Estimated by a model fitted to DFT

[estimated HSE06] Hf0.5Zr0.5O2 in hafnia's polar orthorhombic form, with Hf and Zr in alternate (001) planes, Fe replacing a Zr atom next to a H_i interstitial: defect-pair binding energy for Fe_Zr(0) + H_i(+1) → Fe_Zr–H_i(+1) = 0.28 eV